Surrogate-model predictions for real and hypothetical materials (not simulated directly):

Task: estimate the ML-DFT-HSE06 result for tetragonal NdTcAsO (#129) (remark: 4f levels left out).
Answer: estimated energy band gap 0.00 eV

Q: What does ML-DFT-HSE06 give for tetragonal RbZnGaSe<sub>3</sub> (#122)?
A: The estimated energy band gap is 2.71 eV.

Task: estimate the ML-DFT-HSE06 result for KAm(NH2)4 (C2/c).
Answer: estimated energy band gap 2.36 eV

Task: estimate the ML-HSE06 with spin-orbit coupling result for orthorhombic Sr<sub>2</sub>ZnBiSb (#36).
Answer: estimated energy band gap 0.28 eV

Task: estimate the ML-DFT-HSE06 result for I2KO24Rb7 (Pc, no. 7).
Answer: estimated energy band gap 2.99 eV

Q: What does ML-DFT-HSE06 give for hexagonal CdTeMoS<sub>2</sub> (#186)?
A: The estimated energy band gap is 0.67 eV.

Q: What does ML-DFT-HSE06 give for hexagonal KTaSi<sub>3</sub>O<sub>9</sub> (#188)?
A: The estimated energy band gap is 6.08 eV.

Task: estimate the ML-DD-r²SCANH with spin-orbit coupling result for tetragonal La<sub>2</sub>EuS<sub>4</sub> (#122).
Answer: estimated energy band gap 1.79 eV

Task: estimate the ML-DFT-HSE06 result for KRb3Sn2Zn2 (Pm, no. 6).
Answer: estimated energy band gap 0.73 eV

Task: estimate the ML-HSEsol result for cubic NbIrCuAl (#216).
Answer: estimated energy band gap 0.62 eV

Q: What does ML-GW (G0W0@r²SCAN) give for tetragonal Cd<sub>2</sub>SiS<sub>4</sub> (#82)?
A: The estimated energy band gap is 3.60 eV.

Task: estimate the ML-DFT-HSE06 result for C15H19ClN2OS (P-1).
Answer: estimated energy band gap 4.02 eV

Task: estimate the ML-DFT-HSE06 result for trigonal GdAl<sub>3</sub>S<sub>3</sub>Br<sub>3</sub>F<sub>3</sub> (#165).
Answer: estimated energy band gap 3.97 eV

Q: What does ML-DD-r²SCANH with r²SCAN's spin-orbit coupling give for Sr2Y2Al3TaO12 (P1)?
A: The estimated energy band gap is 6.85 eV.

Task: estimate the ML-DD-r²SCANH with spin-orbit coupling result for rhombohedral CuNaO<sub>3</sub> (#148).
Answer: estimated energy band gap 2.91 eV

Task: estimate the ML-DFT-HSE06 result for monoclinic KInS<sub>4</sub>O<sub>14</sub> (#9).
Answer: estimated energy band gap 6.20 eV

Q: What does ML-GW (G0W0@r²SCAN) give for monoclinic Gd<sub>4</sub>In<sub>2</sub>Te<sub>9</sub> (#4)?
A: The estimated energy band gap is 1.55 eV.

Task: estimate the ML-G0W0 with spin-orbit coupling result for tetragonal Ag<sub>2</sub>AlGaSe<sub>4</sub> (#82).
Answer: estimated energy band gap 2.01 eV

Q: What does ML-DFT-HSE06 give for orthorhombic LiTlUS<sub>3</sub> (#63)?
A: The estimated energy band gap is 2.32 eV.

Q: What does ML-DFT-HSE06 give for rhombohedral CsSr<sub>2</sub>Co<sub>2</sub>F<sub>9</sub> (#160)?
A: The estimated energy band gap is 5.03 eV.

Q: What does ML-DFT-HSE06 give for tetragonal NiPd<sub>4</sub>O<sub>5</sub> (#84)?
A: The estimated energy band gap is 1.55 eV.

Q: What does ML-DFT-HSE06 give for triclinic KNaMnGeF<sub>6</sub> (#1)?
A: The estimated energy band gap is 4.95 eV.

Task: estimate the ML-DFT-HSE06 result for orthorhombic Cs<sub>4</sub>Ca<sub>5</sub>Gd<sub>2</sub>ClF<sub>19</sub> (#65).
Answer: estimated energy band gap 7.31 eV

Task: estimate the ML-DFT-HSE06 result for monoclinic CuMn<sub>2</sub>Cl<sub>6</sub> (#5).
Answer: estimated energy band gap 2.12 eV